Machine-learning estimates, not calculations

estimated r2SCAN+rVV10 gives a film of P6/mmm LaZn5(10-10) on Fd-3m Ge(111) (remark: this method failed a lab check: work of separation) an ideal work of separation (W_sep) of 2.31 J/m².
estimated r2SCAN+rVV10 gives a film of I4/mmm In(110) on P4/mbm Nb3Si2(110) an ideal work of separation (W_sep) of 2.62 J/m².
estimated r2SCAN+rVV10 gives a film of Im-3m W(110) on F-43m BeS(110) (remark: this method failed a lab check: work of separation) an ideal work of separation (W_sep) of 1.78 J/m².
estimated r2SCAN+rVV10 gives a film of Fm-3m Pt(110) on I4/mcm TlInTe2(110) (remark: this method failed a lab check: work of separation) an ideal work of separation (W_sep) of 2.49 J/m².
estimated r2SCAN+rVV10 gives a film of F-43m AlSb(100) on F-43m ZnTe(110) an ideal work of separation (W_sep) of 0.68 J/m².
estimated r2SCAN+rVV10 predicts that Im-3m W(100) on Pm-3n Mo3Ga(100) has an ideal work of separation (W_sep) of 5.67 J/m².
estimated r2SCAN+rVV10 gives a film of Fm-3m Al(100) on Fd-3m NdPt2(110) an ideal work of separation (W_sep) of 3.42 J/m².
estimated r2SCAN+rVV10 predicts that a film of Fm-3m ZrB12(111) on Fd-3m HfW2(111) has an ideal work of separation (W_sep) of 8.16 J/m².